Machine-learning estimates, not calculations

[surrogate r2SCAN] zinc-blende ZnS, As interstitial in charge state +3: activation energy for migration = 1.19 eV
[ML-estimated HSE06] β-Si3N4, C on Si's site next to Fe on Si's site (remark: shallow levels aren't counted): transition level above valence band (0/-1) = 1.39 eV
[ML-predicted HSE06] monoclinic HfO2, +1 state of Ti atom at an interstitial site: diffusion barrier = 2.73 eV
[surrogate HSE06] beta-Ga2O3 (C2/m), nearest-neighbor pair of a F atom at an interstitial site and Cl substituting for O: binding energy of the +2 complex = 0.04 eV
[ML-estimated HSE06] θ-Al2O3, vacancy on the O sublattice as a nearest neighbour of Sb at a site normally held by Al (remark: shallow levels aren't counted): thermodynamic +1/0 level above the valence band = 4.14 eV
[estimated HSE06] zircon-type HfSiO4, Te on the O sublattice as a nearest neighbour of Sc substituting for Si (remark: shallow levels aren't counted): +5/+4 thermodynamic level below the CBM = 6.69 eV
[ML-HSE06] wurtzite AlN, 1NN complex of interstitial Cl with the N_i defect (remark: shallow levels aren't counted): transition level above valence band (+1/0) = 1.86 eV
[estimated HSE06] Si (Fd-3m), Pt migration by the interstitial mechanism, diamond-cubic, charge +2: migration energy = 0.82 eV
[estimated HSE06] zinc-blende CdTe (F-43m), nearest-neighbor pair of a Fe_i interstitial and substitutional Sr on the Cd sublattice: binding energy associated with Sr_Cd(0) + Fe_i(0) → Sr_Cd–Fe_i(0) = 0.11 eV
[ML-predicted HSE06] hexagonal La2O3, Bi(i) in charge state +3: activation energy for migration = 1.47 eV
[surrogate HSE06] rutile TiO2, Ta occupying one Ti site in the first coordination shell of S occupying one O site: binding energy of the neutral pair = -0.01 eV
[surrogate r2SCAN] AlAs (F-43m), interstitial Ge atoms in the 0 charge state, zinc-blende: activation energy for migration = 0.99 eV
[ML-HSE06] monoclinic ZrO2, complex of calcium in place of one zirconium atom and a cobalt interstitial (remark: shallow levels aren't counted): transition level below conduction band (0/-1) = 2.04 eV
[estimated r2SCAN] Ge, -1 state of vacancy-mediated O_Ge (V_Ge partner), diamond-cubic: migration barrier = 1.19 eV
[surrogate HSE06] tungstenite (WS2) (P63/mmc), complex of N on the S sublattice and substitutional Y on the W site at nearest-neighbour separation: stabilization energy of the pair in N_S(0) + Y_W(-1) → N_S–Y_W(-1) = 0.56 eV
[ML-estimated HSE06] α-quartz SiO2 (P3221), extra, interstitial C atom beside Cu in place of one Si atom (remark: shallow levels aren't counted): E(-2/-3) − E_VBM = 6.7 eV
[estimated r2SCAN] zinc-blende BAs, vacancy-mediated La_B (V_B partner) carrying total charge -3: kinetic barrier to long-range diffusion = 3.96 eV
[ML-HSE06] zinc-blende GaAs, Y substituting for Ga with one C atom in place of a host As atom as its nearest neighbour: binding energy (Fermi level at the conduction band's bottom) = 0.31 eV
[ML-predicted HSE06] Hf0.5Zr0.5O2 in hafnia's polar orthorhombic form, with Hf and Zr in alternate (001) planes, C-on-Zr substitution and Ti at a site normally held by Hf side by side (remark: shallow levels aren't counted): ε(+3/+2) − E_V = 0.58 eV
[ML-predicted HSE06] rutile SnO2, W-on-Sn substitution in the first coordination shell of a single F interstitial: binding energy (positive if they attract) (Fermi level at mid-gap) = 1.09 eV
[ML-estimated HSE06] crystalline InGaZnO4, with Ga and Zn ordered in rows, Mg occupying one Ga site paired with a single La atom replacing In at nearest-neighbour distance (remark: shallow levels aren't counted): transition level above valence band (0/-1) = 0.55 eV
[ML-predicted HSE06] zinc-blende Si0.5Ge0.5, complex formed by a Ge vacancy and a vanadium-for-Si substitution, long-range-ordered alloy: pair binding energy (positive = bound) for n-type limit, E_F = E_c = 1.15 eV
[estimated r2SCAN] SiC, S_Si–V_Si pair carrying total charge -1, 4H: kinetic barrier to long-range diffusion = 4.8 eV
[ML-HSE06] rock-salt MgO, complex of Ba occupying one Mg site and the Fe interstitial at nearest-neighbour separation (remark: shallow levels aren't counted): E_C − ε(+1/0) = 1.76 eV
[estimated HSE06] hexagonal GaN, nearest-neighbor pair of an extra, interstitial O atom and Li on the Ga site (remark: shallow levels aren't counted): energy of the +1/0 transition above the valence band top = 0.5 eV
[ML-HSE06] GeO2 (P3121), +2 state of interstitially diffusing Nb, α-quartz: activation energy for migration = 0.82 eV
[ML-HSE06] tetragonal SrTiO3, Si on the Ti sublattice next to Mg substituting for Ti: equilibrium binding energy at the host's own trapped hole's level = 0.29 eV
[surrogate r2SCAN] InP (F-43m), He migration by the interstitial mechanism, zinc-blende, charge 0: migration barrier = 0.84 eV
[ML-HSE06] rhombohedral perovskite LaAlO3, extra Fe atom between lattice sites and Zn at a site normally held by La side by side: fixed-charge binding energy for Zn_La(0) + Fe_i(+3) → Zn_La–Fe_i(+3) = 1.78 eV
[ML-predicted HSE06] bulk 2H-MoS2, 1NN complex of the Ca-on-Mo substitution with a vacancy on the S sublattice: defect-pair binding energy for Ca_Mo(-1) + v_S(0) → Ca_Mo–v_S(-1) = 1.12 eV
[ML-estimated HSE06] bixbyite In2O3 (Ia-3), C on In's site next to Si on In's site: energy lowering upon pairing, C_In(+2) + Si_In(+1) → C_In–Si_In(+3) = 0.82 eV
[surrogate HSE06] In0.5Ga0.5As, with In and Ga in alternate (001) planes (the real alloy is mostly random), Re substituting for In as a nearest neighbour of one Cu atom in an interstitial position: binding energy (positive if they attract) (Fermi level at the valence band's top) = -0.26 eV